Surrogate-model predictions

[ML-estimated r2SCAN] TaC [Fm-3m], Lu hopping via vacancies, rock-salt, on C's site, paired with a vacancy of C: rate-limiting migration barrier = 4.43 eV
[ML-predicted HSE06] GeO2 [P3121], C migration by the vacancy mechanism, α-quartz, on O's site, paired with a vacancy of O, charge 0: energy barrier for diffusion (excluding formation) = 3.09 eV
[ML-estimated r2SCAN] Si3N4, Bi interstitial carrying total charge +3, β-phase: migration barrier = 0.4 eV
[ML-estimated HSE06] ZrSiO4, Sc interstitial, q = +3, zircon-type: diffusion barrier = 0.59 eV
[ML-HSE06] Y2O3, mobile interstitial Co, q = +2, bixbyite: activation energy for migration = 1.16 eV
[surrogate r2SCAN] zinc-blende ZnSe, Mo interstitial with charge 0: migration enthalpy = 1.02 eV
[ML-estimated r2SCAN] SnO [P4/nmm], +3 state of La on interstitial sites, tetragonal: long-range migration barrier = 1.13 eV
[ML-predicted r2SCAN] Al2O3, Ni on interstitial sites in charge state +1, corundum: migration barrier = 2.09 eV